Surrogate-model predictions (not simulated directly):

Pt2Rh in I4/mcm was studied in ML-r²SCAN (remark: without LO-TO splitting), where its highest Γ-point phonon frequency equals 207 cm⁻¹.

La5In2 in C2/c was studied in ML-r²SCAN (remark: without LO-TO splitting), where its highest Γ-point phonon frequency equals 127 cm⁻¹.